Machine-learning estimates, not calculations

hexagonal Cr2AlC(0001) grown on SiO2(001) (P41212) / estimated r2SCAN+rVV10 (remark: this method failed a lab check: work of separation) / work of separation (WoS) 2.5 J m⁻²